Estimates, from a fitted model

Each compound, then its ML-estimated resistivity ρ [μΩ cm]
SrZn3Ni2P4, 41.6
EuRhGa, 68
GaCuEr, 37.2
Ni7Co3 (P63mc), 6.2
Na2La, 45.9
Co3Cu5 (P4/mmm), 8.4
NdAl2B2P, 38.5
EuCuMo, 69